Output of a DFT surrogate for possibly hypothetical materials (not calculations).

ML-r²SCAN+U run on monoclinic Mn6O7F5 (space group Cm, #8) finished: shear modulus = 55 GPa
ML-DFT (r2SCAN) run on tetragonal Al2RhCo (311) surface (space group P4/mmm, #123) finished: E_surf = 2.49 J/m^2
ML-r²SCAN+rVV10 run on orthorhombic In3Al8Sb13 (space group Pnnm, #58), Al–In exchange defect, charge: 0 finished: energy required to interchange two atoms on nearby lattice sites = 0.03 eV
ML-DFT (r2SCAN) run on CoZn13/AlN (0001) Schottky junction finished: interface energy = 1.72 J/m^2
ML-DFT (r2SCAN) run on monoclinic ordered Zr0.875Ti0.125Nb2O7 (space group C2/c, #15), for T = 300 K finished: isotopically pure κ_ph = 2.72 W m-1 K-1
ML-r²SCAN+rVV10 run on amorphous Y46Ta34Ni20 oxide (remark: a learned potential made the glass) finished: Young modulus = 110 GPa
ML-r²SCAN+rVV10 run on tetragonal Fe21GaAl2 (space group I4/mmm, #139) finished: ω_p = 4.44 eV
ML-r²SCAN+rVV10 run on trigonal ordered MgTe0.2S0.8 (space group P3m1, #156), neutral Te vacancy, at the Te-rich extreme finished: formation enthalpy = 1.66 eV
ML-DFT (r2SCAN) run on Rb3Ca2TlCd2F12 (space group F-43m) finished: valence-band hole effective mass = 2.75 m0
ML-r²SCAN with HSE06's shift run on amorphous Hf0.38Si0.32Y0.3O1.561N0.193 (remark: a learned potential made the glass; this method failed a lab check) finished: predicted E_g (Tauc) = 4.76 eV
ML-DFT (r2SCAN) run on orthorhombic Sr3Li6Al2Si2MoO16 (space group Pnma, #62), neutral O vacancy, at the O-rich extreme finished: formation enthalpy = 5.42 eV
ML-DFT (r2SCAN) run on triclinic Ga6RbO12 (space group P-1, #2) finished: shear modulus = 38.4 GPa
ML-r²SCAN+U+rVV10 run on trigonal MoCaKCl6 (space group P-31c, #163) finished: ΔH_f = -1.98 eV atom⁻¹
ML-DFT (r2SCAN) run on tetragonal Co2TcNb3 (space group P4/mmm, #123) finished: ΔH_f = -0.19 eV atom⁻¹
ML-DFT (r2SCAN) run on triclinic Y19Ba5Sb3S29 (space group P1, #1) finished: predicted band gap = 1.02 eV
ML-r²SCAN+rVV10 run on monoclinic Cu3FCl3 (space group P2_1/m, #11) finished: ω_p = 1.39 eV
ML-HSE06, on the structure from r²SCAN+U run on cubic CoAl2O4 (cobalt aluminate) (space group Fd-3m, #227) finished: electronic dielectric constant = 3.28
ML-r²SCAN and HSE06 run on tetragonal RuLuO4 (space group I4_1/amd, #141) finished: static relative permittivity = 21.0
ML-DFT (r2SCAN) run on trigonal GaInS (space group P-3m1, #164) finished: electron-phonon resistivity at 300 K = 66 μΩ cm
ML-DFT (r2SCAN) run on amorphous Co63Ni18Zr19 (remark: a learned potential made the glass) finished: ρ = 8.37 g cm⁻³
ML-DFT (r2SCAN) run on Hf5Si3 on Si(111), with segregated N finished: interface energy = 0.32 J/m^2
ML-r²SCAN+rVV10 run on monoclinic GaInTe (space group P2_1/m, #11) (remark: without LO-TO splitting) finished: highest-frequency Γ mode without LO–TO splitting = 170 cm⁻¹
ML-DFT (r2SCAN) run on rhombohedral UY3Na4S8 (space group R-3m, #166) finished: valence-band hole effective mass = 8.5 m0
ML-r²SCAN+rVV10 run on cubic NiMn3Y8Te16 (space group Fd-3m, #227), for T = 300 K finished: isotopically pure κ_ph = 1.99 W m-1 K-1
ML-r²SCAN+U run on orthorhombic KVO5As (space group P2_12_12_1, #19) (remark: without LO-TO splitting) finished: highest-frequency Γ mode without LO–TO splitting = 995 cm⁻¹
ML-DFT (r2SCAN) run on amorphous Sb71Ta21Y8 oxide (remark: a learned potential made the glass) finished: predicted bandgap with tail states = 2.79 eV
ML-DFT (r2SCAN) run on tetragonal Pd2PrSi2 (105) surface (space group I4/mmm, #139) finished: electron work function = 3.62 eV
ML-hybrid DFT (HSE06) run on tetragonal CdAs2 (cadmium diarsenide) (space group I4_122, #98), H at an interstitial site (remark: further charges may be stable) finished: (+1/0) thermodynamic transition level above the valence band edge = 0.94 eV
ML-DFT (r2SCAN) run on orthorhombic GaLaSrSi (space group Fmm2, #42) finished: predicted band gap = 0.00 eV
ML-RPBE run on monoclinic NiCa4Sr4O9 (201) surface (space group Cm, #8) finished: adsorption energy of atomic carbon at the GGA-RPBE level = 4.04 eV
ML-DFT (r2SCAN) run on monoclinic GePt2O3 (space group C2/m, #12) finished: B_0 = 160 GPa
ML-DFT (r2SCAN) run on monoclinic ordered Ba0.2Sr0.8Mg2.4Hg0.6F8 (space group P2_1, #4) finished: static relative permittivity = 9.0